ML estimates for possibly hypothetical materials (not simulated directly)

[ML-r2SCAN+rVV10 with HSE06 band edges] monolayer WSi2N4 on TaS2 (remark: this method failed a lab check): n-SBH = 2.4 eV
[ML-r2SCAN+rVV10 with HSE06 band edges] single-layer PbI₂ in contact with Fe (110) (remark: this method failed a lab check): n-SBH = 0.7 eV
[ML-r2SCAN+rVV10 with HSE06 band edges] single-layer PtTe₂ in contact with Mo (111) (remark: this method failed a lab check): n-SBH = 1.1 eV
[ML-r2SCAN+rVV10 with HSE06 band edges] single-layer GaSe in contact with Ga (010) (remark: this method failed a lab check): n-SBH = 1.0 eV
[ML-r2SCAN+rVV10 with HSE06 band edges] single-layer SnS in contact with Pt₃Sn (111) (remark: this method failed a lab check): n-SBH = 1.1 eV
[ML-r2SCAN+rVV10 with HSE06 band edges] single-layer WSSe (S side down) in contact with Zn (0001) (remark: this method failed a lab check): n-SBH = 0.4 eV
[ML-r2SCAN+rVV10 with HSE06 band edges] single-layer MoSe₂ in contact with IrO₂ (110) (remark: this method failed a lab check): n-SBH = 1.5 eV
[ML-r2SCAN+rVV10 with HSE06 band edges] single-layer GeSe in contact with Co (0001) (remark: this method failed a lab check): n-SBH = 1.0 eV
[ML-r2SCAN+rVV10 with HSE06 band edges] monolayer InSe on Cu(111) (remark: this method failed a lab check): n-SBH = 0.2 eV
[ML-r2SCAN+rVV10 with HSE06 band edges] single-layer Bi₂Te₃ in contact with Ru (0001) (remark: this method failed a lab check): n-SBH = -0.7 eV
[ML-r2SCAN+rVV10 with HSE06 band edges] single-layer SnSe₂ in contact with VSe₂ (remark: this method failed a lab check): n-SBH = 0.3 eV
[ML-r2SCAN+rVV10 with HSE06 band edges] single-layer ZrNCl in contact with Os (101̄0) (remark: this method failed a lab check): n-SBH = 0.2 eV
[ML-r2SCAN+rVV10 with HSE06 band edges] monolayer ZrNCl on TaN(100) (remark: this method failed a lab check): n-SBH = -0.2 eV
[ML-r2SCAN+rVV10 with HSE06 band edges] single-layer WS₂ in contact with In (101) (remark: this method failed a lab check): n-SBH = 0.3 eV
[ML-r2SCAN+rVV10 with HSE06 band edges] single-layer Bi₂Se₃ in contact with Mo (110) (remark: this method failed a lab check): n-SBH = -0.5 eV
[ML-r2SCAN+rVV10 with HSE06 band edges] single-layer MoSSe (Se side down) in contact with Ni (110) (remark: this method failed a lab check): n-SBH = 0.9 eV